At the ML-r2SCAN+rVV10 level, cubic CdS(110) on a RuP2(101) substrate shows a minimum interfacial distance of 2.23 Å. According to ML-r2SCAN+rVV10, rhombohedral BaTiO3(11-20) on a KI(100) substrate has a minimum interfacial distance of 2.62 Å. According to ML-r2SCAN+rVV10, I4/mmm TiAl3(101) on C2/m MnPS3(001) has a minimum interfacial distance of 2.29 Å. According to ML-r2SCAN+rVV10, tetragonal MoO2(100) on a Ge(111) substrate, fit 3 has a minimum interfacial distance of 1.87 Å. At the ML-r2SCAN+rVV10 level, MgMoN2(0001) on an AgI(111)B substrate shows a minimum interfacial distance of 2.40 Å. According to ML-r2SCAN+rVV10, β-Co(111) on an InGaAs2(100) [zincblende (110)] substrate has a minimum interfacial distance of 2.35 Å. According to ML-r2SCAN+rVV10, P4/mmm TiAl(001) on I4/mcm W5Si3(101) has a minimum interfacial distance of 2.50 Å. At the ML-r2SCAN+rVV10 level, LaBO3(101) on a CaO2(001) substrate shows a minimum interfacial distance of 2.31 Å.